{"compound": "Na3Sn2GeSb3", "space_group": "P-1", "method": "ML-DFT-r2SCAN", "ion-clamped dielectric constant (r²SCAN)": 14.5}
{"compound": "gadolinium niobate", "space_group": "I4_1md", "method": "ML-r2SCAN+U and HSE06", "electronic dielectric constant": 4.60}
{"compound": "ordered Sr0.5Ca0.5MoO4", "space_group": "I-4m2", "method": "ML-DFT-HSE06", "electronic dielectric constant": 3.02}
{"compound": "manganese orthogermanate", "space_group": "Pbam", "method": "ML-r2SCANh", "electronic dielectric constant": 4.17}
{"compound": "TaTiRaTlO6", "space_group": "R3m", "method": "ML-r2SCANh", "electronic dielectric constant": 5.46}
{"compound": "RbFrAt2O6", "space_group": "C2/m", "method": "ML-DFT-r2SCAN", "electronic dielectric constant": 3.62}
{"compound": "CrSi17N24", "space_group": "Pm", "method": "ML-DFT-HSE06", "electronic dielectric constant": 4.28}
{"compound": "In6Te11Se4", "space_group": "Cm", "method": "ML-DFT-HSE06", "electronic dielectric constant": 10.4}
{"compound": "AuBi15O8F32", "space_group": "P1", "method": "ML-r2SCAN+rVV10 and HSE06", "electronic dielectric constant": 3.56}
{"compound": "rubidium metatitanate", "space_group": "C2/m", "method": "ML-DFT-r2SCAN", "ion-clamped dielectric constant (r²SCAN)": 2.92}
{"compound": "AlBeNa2BO5", "space_group": "P-1", "method": "ML-DFT-r2SCAN", "electronic dielectric constant": 2.52}
{"compound": "ZrSi2O6", "space_group": "C2/c", "method": "ML-r2SCANh", "electronic dielectric constant": 2.88}
{"compound": "CrBr2·2H2O", "space_group": "C2/m", "method": "ML-PBEsol+U, on the structure from r2SCAN+U", "electronic dielectric constant": 3.38}
{"compound": "Na6OS2", "space_group": "P-3m1", "method": "ML-DFT-HSE06", "electronic dielectric constant": 3.30}
{"compound": "CaI", "space_group": "P-3m1", "method": "ML-DFT-r2SCAN", "ion-clamped dielectric constant (r²SCAN)": 5.72}
{"compound": "ordered K0.5Na0.5GeOF3", "space_group": "P2_1/c", "method": "ML-r2SCANh", "electronic dielectric constant": 2.10}